formula & method & remark & result \\
\hline
non-crystalline Al₂O₃-Y₂O₃-SiO₂ (molar ratio 36.4:28.9:34.7) & ML-HSE & a learned potential made the glass & predicted Eg including tail states 5.47 eV \\
non-crystalline Se₄₁Te₂₄As₂₀Ga₁₅ & ML-HSE & a learned potential made the glass & predicted electronic band gap ignoring tail states 1.70 eV \\
non-crystalline Te₃₉Ge₃₈Se₂₃ & ML-HSE & a learned potential made the glass & predicted electronic band gap ignoring tail states 1.43 eV \\
non-crystalline Se₅₀Te₃₃Al₁₇ & ML-HSE & a learned potential made the glass & predicted electronic band gap ignoring tail states 1.56 eV \\
non-crystalline Ti22.4Si14.9O38.9N23.8 & ML-r²SCAN & a learned potential made the glass & predicted Eg including tail states 1.91 eV \\
non-crystalline Mg₀.₆₇Sc₀.₃₃O₀.₇₆N₀.₂₇ & ML-HSE & a learned potential made the glass & predicted Eg including tail states 3.35 eV \\
amorphous Al78Si22 oxynitride with 24% N & ML-HSE & a learned potential made the glass & predicted Eg including tail states 4.28 eV \\
non-crystalline Te₇₅As₁₉Ge₆ & ML-HSE & a learned potential made the glass & predicted electronic band gap ignoring tail states 1.25 eV \\
non-crystalline Al₂O₃-SiO₂-Ta₂O₅-La₂O₃ (molar ratio 34:58.2:4.3:3.5) & ML-HSE & a learned potential made the glass & predicted Eg including tail states 5.43 eV \\
amorphous Si30Sb28Te31Se11 & ML-HSE & a learned potential made the glass & predicted electronic band gap ignoring tail states 1.53 eV \\
non-crystalline Se₉₄As₆ & ML-r²SCAN+D3 & a learned potential made the glass & predicted electronic band gap ignoring tail states 1.64 eV \\
non-crystalline Mg₀.₄₈Sr₀.₂₂Si₀.₁₉La₀.₁₁O₀.₇N₀.₃₆ & ML-HSE & a learned potential made the glass & predicted Eg including tail states 3.13 eV \\
non-crystalline Te₀.₅₁Al₀.₄₉O₁.₄₃N₀.₂₁ & ML-HSE & a learned potential made the glass & predicted Eg including tail states 3.35 eV \\
amorphous Al48Si46Sc6 oxide & ML-HSE & a learned potential made the glass & predicted Eg including tail states 5.64 eV \\
amorphous Si68La17Al15 oxide & ML-r²SCAN & a learned potential made the glass & predicted Eg including tail states 4.41 eV \\
non-crystalline SiO₂-La₂O₃-Sc₂O₃ (molar ratio 66.7:30:3.3) & ML-HSE & a learned potential made the glass & predicted Eg including tail states 5.74 eV \\